Estimated by a model fitted to DFT

According to ML-r2SCAN+rVV10, ThSe(100)/SrIn₂O₄(001) (remark: this method failed a lab check: work of separation) has a work of separation of 1.99 J/m².
According to ML-r2SCAN+rVV10, ZrTe₂(0001)/hexagonal MoTe₂(0001) (remark: this method failed a lab check: work of separation) has a work of separation of 0.29 J/m².
At the ML-r2SCAN+rVV10 level, P63/mcm Hf5Ge3(10-10) on P63/mmc PtSb(10-10) shows a work of separation of 2.96 J/m².
At the ML-r2SCAN+rVV10 level, Cr₂O₃(0001)/SiO₂(101) (P4₁2₁2) shows a work of separation of 2.44 J/m².